Neural-network predictions for known or invented materials

## Fdd2 Ag2O3 (010) deposited on C2/c Ta2O5 (100)
ML-r2SCAN+rVV10 with HSE06 band edges results
barrier height for holes going from the film to the substrate: 0.2 eV

## I4/mmm RbAgO(110) on P21 HfZrO4(001) [ferroelectric hafnia (100)]
ML-r2SCAN+rVV10 with HSE06 band edges results
barrier height for holes going from the film to the substrate: 1.2 eV

## Pnma Sr2Si (010) deposited on R-3m Ba3Nb2O8 (01-12)
ML-r2SCAN+rVV10 with HSE06 band edges results
barrier height for holes going from the film to the substrate: 4.8 eV

## Pna21 ZnGeN2(010) on R-3m Bi2Te3(0001)
ML-r2SCAN+rVV10 with HSE06 band edges results
barrier height for holes going from the film to the substrate: -0.9 eV

## P4/nmm AgLaOS (001) deposited on Fm-3m Rb2S (110), fit 3
ML-r2SCAN+rVV10 with HSE06 band edges results
barrier height for holes going from the film to the substrate: 0.3 eV

## Cmcm Sr2Ta2O7 (010) deposited on F-43m AlSb (110)
ML-r2SCAN+rVV10 with HSE06 band edges results
barrier height for holes going from the film to the substrate: -3.9 eV

## Amm2 BaTiO3 (100) deposited on P-3m1 HfS2 (0001)
ML-r2SCAN+rVV10 with HSE06 band edges results
barrier height for holes going from the film to the substrate: 0.1 eV

## Pnma SrHfO3 (010) deposited on C2/c Nb2O5 (100)
ML-r2SCAN+rVV10 with HSE06 band edges results
barrier height for holes going from the film to the substrate: 0.2 eV